Machine-learning estimates for known or invented materials (not first-principles results)

[ML-r²SCAN] InHf3Pt12 (No. 123): DFT+SOC formation energy = -0.96 eV per atom